A machine-learned model estimated all of the following values to approximate the stated functional; they are not calculations or measurements. Some random noise has been added.

In the case of an interface holding S at a dose of 9.9e14 cm^-2 between Cu(111) and Zr-ended aluminium diboride-type ZrB2(0001) (remark: this method has passed no lab check, and failed one on pairs that react), the film-substrate work of separation (including relaxation, with the impurity remaining on the surface where it is more stable) from ML-estimated r2SCAN+rVV10 is 1.50 J/m².
Applied to the interface between RuAl(110) and Hf-ended SrHfO3(101) (orthorhombic perovskite structure) containing 6.8 atoms/nm² of B (remark: this method failed a lab check: a work of adhesion's change between two substrates), ML-estimated r2SCAN+rVV10 gives the relaxed work of separation as 2.0 J/m2.
Checked the ML-estimated r2SCAN+rVV10 work of separation (relaxed, with the impurity staying on whichever surface gives the lower energy) for a film of RuAl(110) on Y-ended YB2(11-21) (aluminium diboride structure) with Zr at a coverage of 3/4 ML at the interface (remark: this method has passed no lab check, and failed one on pairs that react) and got about 2.67 J/m2.
For reference, the ML-estimated r2SCAN+rVV10 film-substrate work of separation (including relaxation, with the impurity remaining on the surface where it is more stable) for the In(101)/Ti-ended Mn5Si3-type Ti5Si3(0001) stack with 0.69 ML of H between the layers (remark: this method has passed no lab check, and failed one on pairs that react) is about 1.7 J/m².
